Source of all values: a machine-learned model estimating the named method's output, not calculations or measurements. Some random noise has been added.

ML-DFT-r2SCAN | the Cu(111)/Ti-terminated TiB2(0001) interface with 5.6e14 atoms/cm² of H (remark: not checked against measurements) | work of separation after relaxation | about 2.6 J/m2
Turning to Bi (arsenic type) on Si(111) with a single Ag interstitial at the interface (remark: an idealized interface), the ML-DFT-r2SCAN interfacial segregation energy amounts to -2.4 eV.
For the Eb (energy released on pairing) for neutral pair from neutral constituents for the (Zr_i + C_i) complex in alpha-GaN, the ML-DFT-HSE06 value is 2.73 eV.
In the case of the interface between Ni(001) and Y2SiO5(001) containing S impurities at 4.1e14 cm⁻² (remark: not checked against measurements), the relaxed film-substrate work of separation from ML-DFT-r2SCAN is about 0.9 J/m2.
We report the ML-DFT-r2SCAN segregation energy (minimum dopant energy over interface sites minus its energy within the semiconductor) for Al on a host lattice site at the junction of W and Si(110) (remark: an idealized interface) as about -1.5 eV.
Applied to F on Ge's site next to Zn on Ge's site in zinc-blende SiGe (F-43m, an ordered alloy), ML-DFT-HSE06 gives the binding energy (positive if they attract) (between neutral defects) as 1.1 eV.
Using ML-DFT-HSE06, we find that the association energy (neutral defects, positive if bound) for a defect pair of a La-for-In substitution and interstitial Co (La_In–Co_i) in InP is 0.7 eV.
Property: binding energy Eb (positive if bound) for neutral defects; system: Si(N)-O(N) in wurtzite gallium mononitride (P63mc); ML-DFT-HSE06 value: 2.31 eV.
We report the ML-DFT-HSE06 binding energy (positive if they attract) (between neutral defects) for Sb on Zr's site next to interstitial N in monoclinic ZrO2 (P21/c) as about 3.26 eV.
Density functional theory with ML-DFT-r2SCAN puts the interfacial work of separation (both surfaces relaxed, impurity retained by the one that binds it more strongly) for a layer of W(110) on a substrate of rock salt-type TaN(110) with 13.5 Mn atoms per square nanometre sandwiched between them (remark: not checked against measurements) at 4.8 J/m2.
